La9Ga6CuNi8Pd2 (#186) was studied in ML-DFT (r2SCAN), where its resistivity times mean free path equals 31.1 ×10⁻¹⁶ Ω m².
U6Ge9Bi8Mo3P15 (#166) was studied in ML-r2SCAN+rVV10, where its resistivity times mean free path equals 57.4 ×10⁻¹⁶ Ω m².
Within ML-r2SCAN+rVV10, CaTe3 (#63) is found to have a resistivity times mean free path of 19.8 ×10⁻¹⁶ Ω m².
Within ML-DFT (r2SCAN), Ba2LaPt (Cmcm) is found to have a resistivity times mean free path of 33.3 ×10⁻¹⁶ Ω m².
Within ML-DFT (r2SCAN), Mg3Co2In4 (#174) is found to have a resistivity times mean free path of 33.1 ×10⁻¹⁶ Ω m².
Within ML-DFT (r2SCAN), Ca3Tl (#221) is found to have a resistivity times mean free path of 42.0 ×10⁻¹⁶ Ω m².
Rh3IrSn4 (#6) was studied in ML-DFT (r2SCAN), where its resistivity times mean free path equals 13.7 ×10⁻¹⁶ Ω m².
Within ML-DFT (r2SCAN), La2RhAgBi4 (#115) is found to have a resistivity times mean free path of 19.0 ×10⁻¹⁶ Ω m².